Note: every value here is a machine-learned estimate of the named method's result; none was calculated or measured. Some random noise has been added.

Property: pairing energy for neutral pair from neutral constituents (energy cost of separating the pair); system: Cl on F's site next to interstitial Li in CaF2 (Fm-3m); surrogate DFT-HSE06 value: about -0.27 eV.
Note on the complex formed by the vanadium interstitial and F on the Sb site in GaSb: complex binding energy for neutral defects (> 0 is attractive) with surrogate DFT-HSE06 is about 2.2 eV.
The surrogate DFT-HSE06 functional places the binding energy of the complex for neutral pair from neutral constituents (> 0 is attractive) for a pair made of an interstitial Cl atom and vanadium at the Ti position in tetragonal SrTiO3 at 2.61 eV.
The surrogate DFT-HSE06 prediction for the binding energy (positive if they attract) (between neutral defects) of Ba on Ga's site next to La on Ga's site in zinc-blende GaSb (F-43m) is 1.27 eV.
If you need the Eb (neutral pair from neutral constituents, energy cost of separating the pair) for a pair made of a S dopant on an O site and a Te dopant on an O site in rutile O2Sn (#136), surrogate DFT-HSE06 gives about 0.8 eV.
Property: association energy (neutral defects, energy released on pairing); system: the Ge_B–V_N complex in zinc-blende BN; surrogate DFT-HSE06 value: 4.3 eV.
In the surrogate DFT-HSE06 description of tellurium-site antimony complexed with the vanadium interstitial in cubic cadmium telluride, the complex binding energy (neutral defects, energy released on pairing) is 2.7 eV.
The binding energy (neutral pair relative to its separate neutral parts, positive if bound) that surrogate DFT-HSE06 assigns to Ba occupying one W site with O substituting for Se as its nearest neighbour in 1L-WSe₂ is 1.3 eV.
Turning to the Nb(Ti)–Li(i) center in anatase titania (No. 141), the surrogate DFT-HSE06 pair binding energy for neutral pair from neutral constituents (positive if bound) amounts to 0.4 eV.
We consider a Ta substitutional on Cd next to a vanadium interstitial in cadmium telluride, for which the surrogate DFT-HSE06 binding energy (positive if they attract) (between neutral defects) is 1.8 eV.
